Surrogate-model predictions

| crystal | case | theory | binding energy evaluated at the conduction band's bottom [eV] |
|---|---|---|---|
| cubic GaP | nearest-neighbor pair of a gallium vacancy and a P_Ga substitution | surrogate HSE06 | 0.14 |